an ML model of a learned potential predicts that melt-quenched amorphous (SiO2)0.863(La2O3)0.093(TiO2)0.044 has a specific mass of 2.9 g cm⁻³.